Estimates for ideal, clean interfaces

hexagonal C(0001) on top of Hf(10-10)
functional: ML-predicted r2SCAN+rVV10
interface separation energy: 1.2 J/m^2

Pnma PdSi(101) on P63/mmc Re(0001)
functional: ML-predicted r2SCAN+rVV10
interface separation energy: 3.69 J/m^2

Pa(110) on top of Pb2ZrTiO6(100) [perovskite (110)]
functional: ML-predicted r2SCAN+rVV10
remark: this method failed a lab check: work of separation
interface separation energy: 3.73 J/m^2

Ca(001)/Re-terminated rhenium diboride-type ReB2(0001) interface
functional: ML-predicted r2SCAN+rVV10
remark: this method has passed no lab check, and failed one on pairs that react
work of interfacial separation per unit area: 2.31 J/m^2

R-3m CuInO2(11-20) on I4/mcm SrS2(112)
functional: ML-predicted r2SCAN+rVV10
interface separation energy: 1.04 J/m^2

Fd-3m LuIr2(111) on P4/mbm Ta3B2(111)
functional: ML-predicted r2SCAN+rVV10
interface separation energy: 5.4 J/m^2

Cu2SnTe3(010) on top of Sb(0001)
functional: ML-predicted r2SCAN+rVV10
interface separation energy: 0.26 J/m^2

F-43m ScNiBi(100) on F-43m GaSb(100)
functional: ML-predicted r2SCAN+rVV10
interface separation energy: 1.85 J/m^2

Co2AlSi2(0001) on top of Tl2PtCl6(111)
functional: ML-predicted r2SCAN+rVV10
remark: this method failed a lab check: work of separation
interface separation energy: 0.47 J/m^2

body-centered cubic W(110) on top of Ge2ON2(110)
functional: ML-predicted r2SCAN+rVV10
remark: this method failed a lab check: work of separation
interface separation energy: 2.67 J/m^2

Ta5N6(0001) on top of OsP2(010)
functional: ML-predicted r2SCAN+rVV10
remark: this method failed a lab check: work of separation
interface separation energy: 2.91 J/m^2

Ga2Te5(121) on top of ZnAl2Te4(100)
functional: ML-predicted r2SCAN+rVV10
interface separation energy: 0.39 J/m^2

TaTe4(100) on top of monoclinic HfO2(11-1)
functional: ML-predicted r2SCAN+rVV10
remark: this method failed a lab check: work of separation
interface separation energy: 0.44 J/m^2

TiW(110) [bcc (110)] on top of VH2(110)
functional: ML-predicted r2SCAN+rVV10
interface separation energy: 3.8 J/m^2

AlTi4N3(0001) on top of Ba2Bi2O5(100)
functional: ML-predicted r2SCAN+rVV10
remark: this method failed a lab check: work of separation
interface separation energy: 2.52 J/m^2

Fm-3m Th(110) on Fdd2 Y3Ge5(010)
functional: ML-predicted r2SCAN+rVV10
interface separation energy: 2.23 J/m^2

Pm-3m ThTe(110) on P-3m1 CaMg2As2(0001)
functional: ML-predicted r2SCAN+rVV10
remark: this method failed a lab check: work of separation
interface separation energy: 1.01 J/m^2

YbIn(100) on top of BaSnO3(100)
functional: ML-predicted r2SCAN+rVV10
remark: this method failed a lab check: work of separation
interface separation energy: 2.95 J/m^2

P63/mmc C(0001) on P63/mmc Ti(0001)
functional: ML-predicted r2SCAN+rVV10
interface separation energy: 1.99 J/m^2

Ce(001)/δ-MoN-type MoN(0001) interface
functional: ML-predicted r2SCAN+rVV10
remark: this method has passed no lab check, and failed one on pairs that react
work of interfacial separation per unit area: 4.18 J/m^2

Pt2Ge3(100) on top of PrMg(110)
functional: ML-predicted r2SCAN+rVV10
interface separation energy: 2.9 J/m^2

Fe(100) on top of RbHoO2(0001)
functional: ML-predicted r2SCAN+rVV10
remark: this method failed a lab check: work of separation
interface separation energy: 0.2 J/m^2

TmTl(110) on top of Ti3AlC(111)
functional: ML-predicted r2SCAN+rVV10
interface separation energy: 2.91 J/m^2

LaMg2(111) on top of AlSb(110)
functional: ML-predicted r2SCAN+rVV10
remark: this method failed a lab check: work of separation
interface separation energy: 1.76 J/m^2